# Learned estimates of DFT results for known or invented materials

Calculations on amorphous Si70Ga30 oxide with ML-r²SCAN+rVV10 (remark: a learned potential made the glass) yield a per-atom formation energy of -2.66 eV atom⁻¹.
Calculations on Fe84B9Zr7 metallic glass with ML-r2SCAN (remark: a learned potential made the glass) yield a per-atom formation energy of 0.07 eV atom⁻¹.
With ML-r²SCAN+rVV10, we obtain for a-Sr37S38Se25 (remark: a learned potential made the glass) a per-atom formation energy of -1.55 eV atom⁻¹.
Calculations on amorphous Al–Si–La–O–N (34.2 at.% Al, 5.7 at.% Si, 4 at.% La, 30.9 at.% O and 25.2 at.% N) with ML-r²SCAN+rVV10 (remark: a learned potential made the glass) yield a per-atom formation energy of -2.34 eV atom⁻¹.
With ML-r²SCAN+rVV10, we obtain for a-Nb45Sb17Te38 (remark: a learned potential made the glass) a per-atom formation energy of -0.19 eV atom⁻¹.
With ML-r²SCAN+rVV10, we obtain for a-Hf0.66Zr0.23Y0.11O1.076N0.579 (remark: a learned potential made the glass) a per-atom formation energy of -3.00 eV atom⁻¹.
With ML-r²SCAN+rVV10, we obtain for Sn33Sr67 metallic glass (remark: a learned potential made the glass) a per-atom formation energy of -0.46 eV atom⁻¹.
Calculations on a-Al0.52Hf0.48O0.781N0.639 with ML-r²SCAN+rVV10 (remark: a learned potential made the glass) yield a per-atom formation energy of -2.54 eV atom⁻¹.
Calculations on Zr63Ni20Cu13Si4 metallic glass with ML-r2SCAN (remark: a learned potential made the glass) yield a per-atom formation energy of -0.19 eV atom⁻¹.
Calculations on a-Si18Se67Te15 with ML-r²SCAN+rVV10 (remark: a learned potential made the glass) yield a per-atom formation energy of -0.18 eV atom⁻¹.
With ML-r²SCAN+rVV10, we obtain for amorphous 86TiO2-14WO3 (mol%) (remark: a learned potential made the glass) a per-atom formation energy of -3.10 eV atom⁻¹.
Calculations on amorphous 83.5Ga2O3-16.5SiO2 (mol%) with ML-r²SCAN+rVV10 (remark: a learned potential made the glass) yield a per-atom formation energy of -2.10 eV atom⁻¹.
Calculations on amorphous Si92W8 oxynitride with 50% N with ML-r²SCAN+rVV10 (remark: a learned potential made the glass) yield a per-atom formation energy of -1.85 eV atom⁻¹.
With ML-r²SCAN+rVV10, we obtain for a-Nb0.74Si0.26O1.783N0.391 (remark: a learned potential made the glass) a per-atom formation energy of -2.55 eV atom⁻¹.
With ML-r2SCAN, we obtain for a-Nb44B34P22 (remark: a learned potential made the glass) a per-atom formation energy of -0.49 eV atom⁻¹.
With ML-r²SCAN+rVV10, we obtain for amorphous 77.3SiO2-14.1Y2O3-8.6B2O3 (mol%) (remark: a learned potential made the glass) a per-atom formation energy of -3.11 eV atom⁻¹.
With ML-r²SCAN+rVV10, we obtain for a-Ge28Sb14P58 (remark: a learned potential made the glass) a per-atom formation energy of 0.09 eV atom⁻¹.
Calculations on amorphous 32.4Ta2O5-56.1ZrO2-11.5K2O (mol%) with ML-r²SCAN+rVV10 (remark: a learned potential made the glass) yield a per-atom formation energy of -3.24 eV atom⁻¹.
With ML-r2SCAN, we obtain for Fe85P10Mo5 metallic glass (remark: a learned potential made the glass) a per-atom formation energy of 0.04 eV atom⁻¹.
Calculations on Fe73B12Co12Zr3 metallic glass with ML-r2SCAN (remark: a learned potential made the glass) yield a per-atom formation energy of 0.05 eV atom⁻¹.
With ML-r²SCAN+rVV10, we obtain for a-Mg21S31Te34Se14 (remark: a learned potential made the glass) a per-atom formation energy of -0.42 eV atom⁻¹.
Calculations on amorphous Ti67Nb33 oxide with ML-r²SCAN+rVV10 (remark: a learned potential made the glass) yield a per-atom formation energy of -3.13 eV atom⁻¹.
With ML-r²SCAN+rVV10, we obtain for a-Sb7S55Te38 (remark: a learned potential made the glass) a per-atom formation energy of 0.10 eV atom⁻¹.
Calculations on amorphous Nb29Ge39S32 with ML-r²SCAN+rVV10 (remark: a learned potential made the glass) yield a per-atom formation energy of -0.36 eV atom⁻¹.
Calculations on amorphous 72.3TiO2-13Al2O3-14.7HfO2 (mol%) with ML-r²SCAN+rVV10 (remark: a learned potential made the glass) yield a per-atom formation energy of -3.34 eV atom⁻¹.
With ML-r²SCAN+rVV10, we obtain for amorphous 72.7SiO2-21.2La2O3-6.1ZrO2 (mol%) (remark: a learned potential made the glass) a per-atom formation energy of -3.32 eV atom⁻¹.
Calculations on a-B0.43Al0.29Mg0.22Si0.06O0.947N0.316 with ML-r²SCAN+rVV10 (remark: a learned potential made the glass) yield a per-atom formation energy of -2.38 eV atom⁻¹.
Calculations on amorphous 66.7La2O3-29.1TiO2-4.3Y2O3 (mol%) with ML-r²SCAN+rVV10 (remark: a learned potential made the glass) yield a per-atom formation energy of -3.68 eV atom⁻¹.
With ML-r²SCAN+rVV10, we obtain for amorphous Zr51Bi37Ta12 oxide (remark: a learned potential made the glass) a per-atom formation energy of -2.81 eV atom⁻¹.
Calculations on a-Se15Sb7Te78 with ML-r²SCAN+rVV10 (remark: a learned potential made the glass) yield a per-atom formation energy of 0.09 eV atom⁻¹.
With ML-r2SCAN, we obtain for amorphous Fe59N25Ge10C6 (remark: a learned potential made the glass) a per-atom formation energy of 0.13 eV atom⁻¹.
Calculations on amorphous Co74La14Ta12 oxide with ML-r²SCAN+rVV10 (remark: a learned potential made the glass) yield a per-atom formation energy of -2.24 eV atom⁻¹.